# ML estimates (not simulated directly)

At the ML-DFT (r2SCAN) level, Au7CoAl5ScZr2 (space group No. 44) shows a CIELAB lightness of 78.0. According to ML-DFT (r2SCAN), In2Ni3Si2 (space group No. 11) has a CIELAB lightness of 78.6. According to ML-DFT (r2SCAN), Zn2Pd9V (space group No. 123) has a CIELAB lightness of 85.8. At the ML-DFT (r2SCAN) level, Mo3NiGa2N (space group Fd-3m) shows a CIELAB lightness of 78.9.